# Values estimated by a neural network for real and hypothetical materials (not calculations)

Calculations on the (10-17) face of rhombohedral O<sub>2</sub>Sb<sub>2</sub>Te<sub>2</sub>Zn in #166 with ML-r2SCAN+D4 yield a surface energy σ of 0.23 J m⁻².

With ML-r2SCAN+rVV10, we obtain for trigonal InSb<sub>2</sub>Ta<sub>5</sub> in #143 a formation enthalpy of -0.06 eV atom⁻¹.

Calculations on a single In ↔ Ta site swap in tetragonal In<sub>2</sub>NTa<sub>4</sub> in #141 (charge: 0) with ML-DFT-r2SCAN yield an E<sub>f</sub> (close antisite pair) of 2.23 eV.

Calculations on a KTaO<sub>3</sub>/LaScO<sub>3</sub> heterostructure on a (001) SrTiO<sub>3</sub> substrate with an ML model of a dielectric-dependent hybrid+SOC (remark: this method failed a lab check) yield a valence-band edge of KTaO<sub>3</sub> above that of LaScO<sub>3</sub> of -0.29 eV.

Calculations on interstitial K in trigonal IrKSSe in #164 with ML-r2SCAN with HSE06 band edges (remark: further charges may be stable) yield an acceptor level (-1/0) above E<sub>v</sub> of 1.66 eV.

With ML-DFT-r2SCAN, we obtain for the (011) face of orthorhombic Au<sub>9</sub>Ba<sub>3</sub>Ga<sub>4</sub>Sn<sub>8</sub> in #70 a surface energy σ of 0.62 J m⁻².

Calculations on the (10-17) face of rhombohedral C<sub>4</sub>Hf<sub>3</sub>Mn in #166 with ML-DFT-r2SCAN yield a work function Φ of 3.77 eV.

Calculations on triclinic C<sub>12</sub>H<sub>14</sub>N<sub>2</sub>O<sub>5</sub> in #2 with ML-r2SCAN+rVV10 yield an average electron effective mass of 7.2 m_0.

With ML-r2SCAN+rVV10, we obtain for bilayer ZrTiSe<sub>4</sub> (remark: this method failed a lab check) a W<sub>sep</sub> of 0.310 J m⁻².

Calculations on triclinic S<sub>7</sub>Te<sub>2</sub>U in #2 with ML-r2SCAN+rVV10 yield a m<sub>h</sub>* of 3.7 m_0.

With ML-DFT-r2SCAN, we obtain for the (210) face of orthorhombic C<sub>4</sub>GdHf<sub>4</sub>Np in #51 a work function Φ of 3.29 eV.

Calculations on a Ge<sub>0.75</sub>Si<sub>0.25</sub>/Ge<sub>0.0625</sub>Si<sub>0.9375</sub> heterostructure on a (110) Si substrate with ML-HSE06+SOC (remark: this method failed a lab check) yield a valence-band edge of Si<sub>0.25</sub>Ge<sub>0.75</sub> above that of Si<sub>0.9375</sub>Ge<sub>0.0625</sub> of 0.75 eV.